Machine-learning estimates, not calculations

At the ML-r²SCAN+rVV10 level, a ZrRu (110) (Pm-3m)/WSi2 (101) (I4/mmm) junction shows a work of interfacial separation of 3.93 J m⁻².

At the ML-r²SCAN+rVV10 level, a MgGeAs2 (001) (I-42d)/InAs (100) (F-43m) junction shows a work of interfacial separation of 2.8 J m⁻².

At the ML-r²SCAN+rVV10 level, a PtIn2 (110) (Fm-3m)/ScPdSb (110) (F-43m) junction (remark: this method failed a lab check: work of separation) shows a work of interfacial separation of 2.43 J m⁻².

At the ML-r²SCAN+rVV10 level, a PrB6 (111) (Pm-3m)/ZnO (0001)B (P6_3mc) junction (remark: this method failed a lab check: work of separation) shows a work of interfacial separation of 1.95 J m⁻².

At the ML-r²SCAN+rVV10 level, a W (111) (Im-3m)/InSe (0001) (P-6m2) junction (remark: this method failed a lab check: work of separation) shows a work of interfacial separation of 1.48 J m⁻².

At the ML-r²SCAN+rVV10 level, an AuZn (111) (Pm-3m)/CdP2 (100) (Pna2_1) junction (remark: this method failed a lab check: work of separation) shows a work of interfacial separation of 1.23 J m⁻².

At the ML-r²SCAN+rVV10 level, an InSbS3 (001) (Pnma)/MoO3 (100) (Pnma) junction shows a work of interfacial separation of 0.19 J m⁻².

At the ML-r²SCAN+rVV10 level, a Mo5Si3 (100) (I4/mcm)/SnO2 (100) (P4_2/mnm) junction (remark: this method failed a lab check: work of separation) shows a work of interfacial separation of 2.92 J m⁻².

At the ML-r²SCAN+rVV10 level, a NbRh3 (110) (Pm-3m)/CsPbF3 (110) (Pm-3m) junction (remark: this method failed a lab check: work of separation) shows a work of interfacial separation of 1.58 J m⁻².

According to ML-r²SCAN+rVV10, a Co2MnSi (110) (Fm-3m)/CuScO2 (11-20) (P6_3/mmc) junction (remark: this method failed a lab check: work of separation) has a work of interfacial separation of 1.48 J m⁻².

According to ML-r²SCAN+rVV10, a Ta5B6 (010) (Cmmm)/Nb2Se9 (010) (P-1) junction (remark: this method failed a lab check: work of separation) has a work of interfacial separation of 1.99 J m⁻².

At the ML-r²SCAN+rVV10 level, a NbP (101) (I4_1md)/ThCu2P2 (10-11) (P-3m1) junction (remark: this method failed a lab check: work of separation) shows a work of interfacial separation of 1.61 J m⁻².

According to ML-r²SCAN+rVV10, Pnma IrGe(101) on Pm-3m SrMg(110) has a work of interfacial separation of 2.46 J m⁻².

At the ML-r²SCAN+rVV10 level, an YNi2 (100) (Fd-3m)/InTe (100) (Fm-3m) junction shows a work of interfacial separation of 2.15 J m⁻².

At the ML-r²SCAN+rVV10 level, a Ca (111) (Fm-3m)/SrGd2O4 (100) (Pnma) junction (remark: this method failed a lab check: work of separation) shows a work of interfacial separation of 1.34 J m⁻².

At the ML-r²SCAN+rVV10 level, a Mo3Ga (100) (Pm-3n)/NbN (100) (Fm-3m) junction shows a work of interfacial separation of 3.06 J m⁻².

At the ML-r²SCAN+rVV10 level, a NaBr (100) (Fm-3m)/ThS2 (100) (Pnma) junction shows a work of interfacial separation of 0.26 J m⁻².

According to ML-r²SCAN+rVV10, a TiSe (10-10) (P6_3/mmc)/YB2 (10-10) (P6/mmm) junction has a work of interfacial separation of 3.74 J m⁻².

According to ML-r²SCAN+rVV10, Fm-3m Pt(100) on Immm Na2PtO2(001) (remark: this method failed a lab check: work of separation) has a work of interfacial separation of 1.06 J m⁻².

According to ML-r²SCAN+rVV10, a Ta (110) (Im-3m)/Nb2Se3 (10-1) (P2_1/m) junction has a work of interfacial separation of 2.2 J m⁻².

At the ML-r²SCAN+rVV10 level, a TiN (001)/Al-terminated Ta2AlC (0001) stack (remark: this method has passed no lab check, and failed one on pairs that react) shows a work of separation (WoS) of 1.6 J m⁻².

At the ML-r²SCAN+rVV10 level, a MoO2 (001) (P4_2/mnm)/Dy (10-11) (P6_3/mmc) junction shows a work of interfacial separation of 3.87 J m⁻².

According to ML-r²SCAN+rVV10, a CuAu3 (110) (Pm-3m)/Ti3Al (0001) (P6_3/mmc) junction has a work of interfacial separation of 3.66 J m⁻².

At the ML-r²SCAN+rVV10 level, a Ta2Si (112) (I4/mcm)/Sb (01-15) (R-3m) junction shows a work of interfacial separation of 2.67 J m⁻².